Surrogate-model predictions

Formula & Symmetry & Case & Theory & Remark & Result \\
\hline
monoclinic ZrO2 & P21/c & complex of one Zn atom in place of a host Zr atom and the In_Zr substitutional defect at nearest-neighbour separation & ML-estimated HSE06 & shallow levels aren't counted & transition level for -1/-3 relative to the VBM 1.62 eV \\
bulk 2H-MoS2 & - & nearest-neighbour pair of the In-on-Mo substitution and a single Zr atom replacing Mo & surrogate HSE06 & shallow levels aren't counted & ε(-2/-3) − E_V 0.57 eV \\
4H-SiC & P63mc & Te at a site normally held by Si and Bi substituting for Si side by side & surrogate HSE06 & shallow levels aren't counted & thermodynamic +1/0 level above the valence band 2.49 eV \\
ferroelectric orthorhombic HfO2 & - & single F atom replacing O immediately neighbouring Na at a site normally held by Hf & ML-estimated HSE06 & shallow levels aren't counted & transition level above valence band (+2/+1) 0.46 eV \\
HfZrO4 & Pc & In on Hf's site next to Mn on Hf's site, an ordered alloy & estimated HSE06 & shallow levels aren't counted & transition level above valence band (0/-1) 1.21 eV \\
silicon & - & F interstitial next to a Mn interstitial & ML-estimated HSE06 & shallow levels aren't counted & transition level above valence band (+2/+1) 0.09 eV \\
zinc-blende GaP & - & Ba_Ga-Sn_Ga pair & surrogate HSE06 & shallow levels aren't counted & ε(+2/+1) referenced to the valence band edge 0.01 eV \\
β-Ga2O3 & C2/m & one Cd atom in place of a host Ga atom paired with the Cr_i defect at nearest-neighbour distance & ML-predicted HSE06 & shallow levels aren't counted & position of the +1/0 level above the VBM 3.25 eV \\
alpha-Al2O3 & R-3c & Zn-on-Al substitution and a single N interstitial side by side & ML-predicted HSE06 & shallow levels aren't counted & +1/0 level relative to the VBM 2.06 eV \\
wurtzite AlN & - & O on N's site next to Ta on Al's site & ML-predicted HSE06 & shallow levels aren't counted & (+3/+2) level measured from the valence band maximum 2.64 eV \\
hexagonal La2O3 & P-3m1 & Ga_O-O_i complex & surrogate HSE06 & shallow levels aren't counted & thermodynamic charge transition level (+3/+1) from the valence band 2.47 eV \\
β-Si3N4 & - & nearest-neighbour configuration of K substituting for Si and the O-on-N substitution & estimated HSE06 & shallow levels aren't counted & E(0/-1) − E_VBM 1.77 eV \\
bixbyite In2O3 & Ia-3 & Mg on In's site next to interstitial vanadium (V, which isn't a vacancy) & ML-DFT-HSE06 & shallow levels aren't counted & double donor level (+2/+1) above Ev 2.52 eV \\
HfSiO4 & I41/amd & Be_Si substitution paired with a missing Hf atom & estimated HSE06 & shallow levels aren't counted & -1/-2 level relative to the VBM 1.88 eV \\
zinc-blende BAs & - & As replacing a B atom paired with La at a B site & ML-HSE06 & shallow levels aren't counted & energy of the +2/+1 transition above the valence band top 0.87 eV \\
anatase TiO2 & I41/amd & Ge-on-Ti substitution in the first coordination shell of substitutional Lu on the Ti site & estimated HSE06 & shallow levels aren't counted & ε(+1/0) − E_V 0.89 eV \\
rutile GeO2 & P42/mnm & interstitial Cl and F on the O sublattice on neighbouring sites & ML-predicted HSE06 & shallow levels aren't counted & (+2/0) level measured from the valence band maximum 2.42 eV \\
α-quartz SiO2 & - & nearest-neighbour pair of one Y atom in place of a host Si atom and a vacancy left by a missing Si atom & estimated HSE06 & shallow levels aren't counted & 0/-1 level, VBM-referenced 2.36 eV \\
zinc-blende InP & F-43m & Nb substituting for In and a single Mg atom replacing In side by side & estimated HSE06 & shallow levels aren't counted & ε(0/-1) − E_V 1.3 eV \\